# Approximate values from a learned model (not simulated directly)

LiGaTeO [R-3m] | ML-r2SCAN meta-GGA (remark: without LO-TO splitting) | highest zone-center phonon frequency: 718 cm-1
PrY3S6 [P21/m] | ML-r2SCAN meta-GGA (remark: without LO-TO splitting) | highest zone-center phonon frequency: 343 cm-1
La5V9NiO22 [P1] | ML-r2SCAN+U (remark: without LO-TO splitting) | highest zone-center phonon frequency: 699 cm-1
Sr3CaCo4Sn4O24 [P-31c] | ML-r2SCAN meta-GGA (remark: without LO-TO splitting) | highest zone-center phonon frequency: 752 cm-1
KAl2O2N [Amm2] | ML-r2SCAN meta-GGA (remark: without LO-TO splitting) | highest zone-center phonon frequency: 945 cm-1
Hf2N2Te [Immm] | ML-r2SCAN meta-GGA (remark: without LO-TO splitting) | highest zone-center phonon frequency: 646 cm-1
MgGeS3 [P41] | ML-r2SCAN meta-GGA (remark: without LO-TO splitting) | highest zone-center phonon frequency: 441 cm-1
Ta3Nb3V16Pt2 [R3m] | ML-r2SCAN meta-GGA (remark: without LO-TO splitting) | highest zone-center phonon frequency: 405 cm-1
K2RaBr6 [P-1] | ML-r2SCAN+rVV10 (remark: without LO-TO splitting) | highest zone-center phonon frequency: 175 cm-1
Cd2GeSe4 [Pnma] | ML-HSE06 hybrid DFT (remark: without LO-TO splitting) | highest zone-center phonon frequency: 294 cm-1
RbLaMo2O8 [P4/nnc] | ML-r2SCAN meta-GGA (remark: without LO-TO splitting) | highest zone-center phonon frequency: 943 cm-1
Bi3InO6 [Cmc21] | ML-r2SCAN meta-GGA (remark: without LO-TO splitting) | highest zone-center phonon frequency: 602 cm-1
BaCaGa4O8 [Imm2] | ML-r2SCAN meta-GGA (remark: without LO-TO splitting) | highest zone-center phonon frequency: 791 cm-1
LiBaPO4 [P31c] | ML-r2SCAN meta-GGA (remark: without LO-TO splitting) | highest zone-center phonon frequency: 1092 cm-1
Sn2GeTe3Se12 [P422] | ML-r2SCAN+rVV10 (remark: without LO-TO splitting) | highest zone-center phonon frequency: 261 cm-1
CaTi4(AsO4)6 [R-3] | ML-r2SCAN meta-GGA (remark: without LO-TO splitting) | highest zone-center phonon frequency: 1022 cm-1
MgCd3Se4 [P-43m] | ML-r2SCAN+rVV10 (remark: without LO-TO splitting) | highest zone-center phonon frequency: 281 cm-1
Tb7GdAs7PO32 [P-1] | ML-HSE06 hybrid DFT (remark: without LO-TO splitting) | highest zone-center phonon frequency: 998 cm-1
Hf7Ti6 [R-3m] | ML-r2SCAN meta-GGA (remark: without LO-TO splitting) | highest zone-center phonon frequency: 251 cm-1
CsPt2As2 [I4/mmm] | ML-r2SCAN meta-GGA (remark: without LO-TO splitting) | highest zone-center phonon frequency: 239 cm-1
Hf2RuNiAs2 [I-42d] | ML-r2SCAN meta-GGA (remark: without LO-TO splitting) | highest zone-center phonon frequency: 258 cm-1
C44H32 [P-1] | ML-r2SCAN meta-GGA (remark: without LO-TO splitting) | highest zone-center phonon frequency: 3308 cm-1
Mg3YN3 [P63/mmc] | ML-r2SCAN meta-GGA (remark: without LO-TO splitting) | highest zone-center phonon frequency: 686 cm-1
BaSr10Ag2As42N2 [P-3m1] | ML-r2SCAN+rVV10 (remark: without LO-TO splitting) | highest zone-center phonon frequency: 486 cm-1
S6H12MnIn8O2 [C2/c] | ML-r2SCAN+rVV10 (remark: without LO-TO splitting) | highest zone-center phonon frequency: 2858 cm-1
YSF [P4/nmm] | ML-r2SCAN meta-GGA (remark: without LO-TO splitting) | highest zone-center phonon frequency: 379 cm-1
Cs3TeAs2 [Pbam] | ML-r2SCAN+rVV10 (remark: without LO-TO splitting) | highest zone-center phonon frequency: 242 cm-1
InVSe3 [P21/m] | ML-r2SCANh (remark: without LO-TO splitting) | highest zone-center phonon frequency: 286 cm-1
SnCoF4 [Cmmm] | ML-r2SCAN+U (remark: without LO-TO splitting) | highest zone-center phonon frequency: 445 cm-1
Sr2NbVBi2O12 [P3] | ML-r2SCAN meta-GGA (remark: without LO-TO splitting) | highest zone-center phonon frequency: 724 cm-1
Si2Hg6GeO12 [Pnma] | ML-r2SCAN meta-GGA (remark: without LO-TO splitting) | highest zone-center phonon frequency: 991 cm-1
AgCr5S8 [P21/m] | ML-r2SCAN meta-GGA (remark: without LO-TO splitting) | highest zone-center phonon frequency: 389 cm-1